Estimated by a model fitted to DFT

* alpha-GaN, Ge at a site normally held by Ga paired with Ta substituting for Ga at nearest-neighbour distance: estimated HSE06 (remark: shallow levels aren't counted) energy of the +2/+1 transition below the conduction band bottom 0.69 eV